Values estimated by a neural network (not simulated directly)

When SrCaP2 (C2/m) is calculated with ML-r²SCAN and HSE06, the electronic polarisability is 17 Å³ per formula unit.
When La2YInO6 (R3) is calculated with ML-r²SCAN+U, the electron mass (along c) is 0.5 m_e.
We ran ML-r²SCAN + SOC on Mg2Al2VSbS8 (I4mm) and found that its r2SCAN gap with the coupling is 0.4 eV.
We ran ML-r²SCAN+U on VOF3 (P-421m) and found that its highest phonon frequency is 1108 cm-1.
We ran ML-r²SCAN + SOC on Fe2HfBr6 (P-31m) and found that its conduction spin splitting coefficient α is 0.000 eV Å.
When Mg3ZnTeSe3 (P3m1) is calculated with ML-r²SCAN, the estimated band gap with spin-orbit coupling is 1.6 eV.
When a neutral Se vacancy in YSeBr (P4/nmm) (Se-rich) is calculated with ML-r²SCAN, the unrelaxed formation energy is 4.5 eV.
We ran ML-r²SCAN+rVV10 on K6In2H5S5N7 (P-3m1) and found that its distance to the next valence band is 0.00 eV.
We ran ML-r²SCAN+rVV10 on non-crystalline Bi-Zn-Si-O-N (cation ratio Bi:Zn:Si = 77:12:11, N/(N+O) = 0.5) (remark: a learned potential made the glass) and found that its mean coordination of the cations is 4.7.
When In3Zn7 (C2/m) is calculated with ML-r²SCAN, the universal anisotropy index is 3.
We ran ML-r²SCAN on Ac2Re2O7 (Fd-3m) and found that its magnetisation is 0.00 T.
When V on Lu's site in Lu2Sn2O7 (Fd-3m) is calculated with ML-HSE (remark: further charges may be stable), the transition level below conduction band (+1/0) is 2.6 eV.